Estimates, from a fitted model

Columns: ML-estimated bulk modulus [GPa]; ML-estimated Debye temperature θ_D [K]; ML-estimated melting point [K]; ML-estimated shear modulus [GPa]; ML-estimated thermal conductivity λ [W/(m K)]
Cr2AgSe4: 74 182 1292 16.7 2.19
IrSb: 172 256 1806 67 28.3
CeFeIn5: 74 222 1217 37.1 18.8
Rb₅Al₃Se₇: 19.1 162 1096 8.5 0.81
Ba₂Y₆Ru₂O₁₅: 138 438 2199 68 1.84
Al₀.₈Ni₅.₉₄₀₈Co₀.₃₇₉₂V₀.₈₈: 198 479 1504 91 22.2
Bi₀.₁₆Sb₁.₈₄Te₃: 37.1 165 853 18.8 1.18
Ca₂TiSiS₆: 49.9 353 1297 27.4 0.95
NiBiRh: 132 218 1137 41.1 11.6
La₂Ga₄O₉: 135 446 1908 56 4.14
Al₀.₄₁N₀.₅₉PO₄: 26.2 409 738 22.4 3.34
FeCO₃F: 60 453 958 38.0 5.1
K₃Mn₂Yb₃O₁₀: 96 373 1707 43.3 2.90
Cd₂Ga₂Se₅: 43.5 199 1186 18.2 1.79
Ca₂ZrGeO₆: 174 623 2195 96 4.27
PtPbSe₄: 43.7 179 1080 20.9 1.96